Surrogate-model predictions

wurtzite AlN (space group P63mc), substitutional gallium on the aluminum sublattice paired with tin at an aluminum site by ML-HSE06 => binding energy (positive if they attract) (Fermi level at mid-gap) 0 eV
monoclinic ZrO2 (space group P21/c), Sb substituting for Zr beside N replacing an O atom by ML-HSE06 => neutral-state association energy 3.09 eV
cassiterite (SnO2), Ta_Sn-Y_Sn complex by surrogate HSE06 => fixed-charge binding energy for Ta_Sn(+1) + Y_Sn(0) → Ta_Sn–Y_Sn(+1) 0.43 eV
h-BN (space group P63/mmc), nearest-neighbor pair of germanium substituting for boron and fluorine in place of one nitrogen atom by surrogate HSE06 => reaction energy gain for F_N(0) + Ge_B(0) → F_N–Ge_B(0) 3.36 eV
α-Al2O3, first-neighbour pair formed by an extra Be atom between lattice sites and Zn substituting for Al by ML-HSE06 => binding energy evaluated at mid-gap 1.36 eV
β-Ga2O3 (space group C2/m), Ni_i defect next to the Cl_O substitutional defect by estimated HSE06 => binding energy (positive if they attract) (Fermi level at the host's own trapped hole's level) -0.81 eV
monoclinic HfO2 (space group P21/c), Mg on Hf's site next to P on Hf's site by surrogate HSE06 => fixed-charge binding energy (q = -5) -0.76 eV
diamond cubic Si, nearest-neighbor pair of a Zn_Si substitution and substitutional Sb on the Si sublattice by ML-estimated HSE06 => stabilization energy of the pair in Sb_Si(+1) + Zn_Si(-1) → Sb_Si–Zn_Si(0) 0.87 eV
α-quartz SiO2, nearest-neighbor pair of P at an O site and B replacing a Si atom by surrogate HSE06 => pair binding energy (B_Si(-1) + P_O(0) → B_Si–P_O(-1)) 0.9 eV
α-quartz GeO2, Ga on Ge's site next to interstitial F by ML-estimated HSE06 => reaction energy gain for Ga_Ge(0) + F_i(0) → Ga_Ge–F_i(0) 1.13 eV
c-In2O3, nearest-neighbor pair of a Zr_In substitution and Ca substituting for In by surrogate HSE06 => equilibrium binding energy at the host's own trapped hole's level 0.01 eV
zinc-blende SiC, Cl interstitial with a single K interstitial as its nearest neighbour by ML-HSE06 => binding energy (positive if they attract) (between neutral defects) 1.29 eV